Cu2GeS3 (#36) | ML-HSE | Δn: 0.135
Rb3SeOF2 (#8), (11-2)-oriented surface | ML-r2SCAN+rVV10 | average surface stress (f_xx + f_yy)/2 (positive in tension): 0.16 N/m
La4GeSiS2 (#166) | ML-r²SCAN | single-crystal elastic constant C13: 46 GPa
Th6OC2 (Pnnm) | ML-r²SCAN | absorption cross section per unit volume of a small sphere in water from 400 to 700 nm: 20.9 μm²/μm³
Li4Mg2GaAl (#115) | ML-r²SCAN | formation energy E_f calculated with spin–orbit coupling (SOC): -0.21 eV per atom
KLaF4 (#63) | ML-r²SCAN | energy distance from the lowest conduction band to the next: 0.04 eV
Nb6Ga2B (P-62m) | ML-r²SCAN | figure of merit ρ_0λ: 16.3 ×10⁻¹⁶ Ω m²
Ga5Pt (#65) | ML-r²SCAN | interband contribution to ε_2 at 0.5 eV: 87